Estimates from a network trained on simulations for real and hypothetical materials

compound & symmetry & system & theory & swap energy ΔE$_{swap}$ for two nearby atoms [eV] \\
\hline
hexagonal Na$_{3}$Sb & #194 & Na–Sb antisite pair, charge: 0 & ML-r2SCAN meta-GGA & 2.99 \\
trigonal ZrUBaO$_{6}$ & #163 & Ba–Zr antisite pair, charge: 0 & ML-r2SCAN meta-GGA & 3.58 \\
orthorhombic HgCeRbO$_{3}$ & #44 & Ce–Hg antisite pair, charge: 0 & ML-r2SCAN meta-GGA & 2.20 \\
rhombohedral Pt$_{3}$La & #166 & La–Pt antisite pair, charge: 0 & ML-r2SCAN meta-GGA & 3.53 \\
PrIrIn₄ & No. 51 & In–Ir antisite pair, charge: 0 & ML-r2SCAN meta-GGA & 2.18 \\
Ba2GeO4 & Pna21 & Ge and Ba on each other's sites, charge: 0 & ML-r2SCAN meta-GGA & 6.04 \\
Mg15In6Si6Ir4 & Ibam & In and Mg on each other's sites, charge: 0 & ML-r2SCAN meta-GGA & 0.28 \\
Ba2TiP5B2 & P4/mbm & Ba and Ti on each other's sites, charge: 0 & ML-r2SCAN meta-GGA & 3.94 \\
hexagonal MgSi$_{6}$Ni$_{3}$Sb$_{4}$Ir & #174 & Mg–Sb antisite pair, charge: 0 & ML-r2SCAN meta-GGA & 0.95 \\
Gd2O2(SO4) & C2/c & O and S on each other's sites, charge: 0 & ML-r2SCAN meta-GGA & 11.84 \\
monoclinic BaCO$_{3}$ & #15 & Ba–C antisite pair, charge: 0 & ML-r2SCAN meta-GGA & 6.00 \\
Tl3Si26 & P-3m1 & Tl and Si on each other's sites, charge: 0 & ML-r2SCAN meta-GGA & 1.73 \\